Surrogate-model predictions

With surrogate r2SCAN+rVV10, we obtain for Fddd TiSi2(111) on R-3c AlF3(01-12) (remark: this method failed a lab check: work of separation) a separation work of 0.31 J/m².

Calculations on LaRh(010) [Cmcm] covered by HfRu(100) [Pm-3m] with surrogate r2SCAN+rVV10 yield a separation work of 2.93 J/m².

Calculations on Fm-3m Co2FeGa(100) on Pnma SrZrO3(101) with surrogate r2SCAN+rVV10 (remark: this method failed a lab check: work of separation) yield a separation work of 2.23 J/m².

With surrogate r2SCAN+rVV10, we obtain for HgCdO2(100) [C2/m] covered by RhTe(10-10) [P6_3/mmc] (remark: this method failed a lab check: work of separation) a separation work of 0.45 J/m².

With surrogate r2SCAN+rVV10, we obtain for Be(10-10) [P6_3/mmc] covered by FeCo(110) [Pm-3m] a separation work of 4.33 J/m².

Calculations on NiB(111) [Cmcm] covered by ZrTe2(0001) [P-3m1] with surrogate r2SCAN+rVV10 yield a separation work of 0.57 J/m².

With surrogate r2SCAN+rVV10, we obtain for ZnO(10-10) [P6_3mc] covered by FePt(001) [P4/mmm] (remark: this method failed a lab check: work of separation) a separation work of 1.96 J/m².

With surrogate r2SCAN+rVV10, we obtain for Pd(001) in contact with B-terminated HfB2(0001) (aluminium diboride type) (remark: this method has passed no lab check, and failed one on pairs that react) an ideal work of separation (W_sep) of 4.59 J/m².

Calculations on VH2(111) [Fm-3m] covered by TiGe2(010) [Fddd] with surrogate r2SCAN+rVV10 yield a separation work of 2.29 J/m².

With surrogate r2SCAN+rVV10, we obtain for CsAu(110) [Pm-3m] covered by BaSnO3(100) [Pm-3m] a separation work of 0.96 J/m².

Calculations on La(001) in contact with GeO2(110) (rutile structure) with surrogate r2SCAN+rVV10 (remark: this method failed a lab check: a work of adhesion's change between two substrates) yield an ideal work of separation (W_sep) of 2.62 J/m².

Calculations on Sr(111) in contact with Ta-terminated TaN(0001) (ε-TaN structure) with surrogate r2SCAN+rVV10 (remark: this method has passed no lab check, and failed one on pairs that react) yield an ideal work of separation (W_sep) of 2.7 J/m².

Calculations on Pnma LaRhO3(110) on P3221 SiO2(10-10) with surrogate r2SCAN+rVV10 yield a separation work of 2.38 J/m².

With surrogate r2SCAN+rVV10, we obtain for YH2(110) [Fm-3m] covered by Sn(101) [I4_1/amd] a separation work of 1.54 J/m².

With surrogate r2SCAN+rVV10, we obtain for Rh(001) on Ta-ended TaN(0001) (tungsten carbide structure) (remark: this method has passed no lab check, and failed one on pairs that react) an ideal work of separation (W_sep) of 7.01 J/m².

Calculations on Ir3Si(101) [I4/mcm] covered by ScSi(010) [Cmcm] with surrogate r2SCAN+rVV10 yield a separation work of 3.91 J/m².